Machine-learning estimates, not calculations

ML-r²SCAN+rVV10 predicts that P2_13 ZrOS (110) deposited on F-43m BeS (110) has a work of separation of 0.88 J m-2.

ML-r²SCAN+rVV10 predicts that Im-3m Fe (100) deposited on F-43m DyNiSb (110) (remark: this method failed a lab check: work of separation) has a work of separation of 2.71 J m-2.